Dy2Pd2O7 (R3m)
functional: ML-r2SCAN
remark: without LO-TO splitting
top optical phonon: 666 cm⁻¹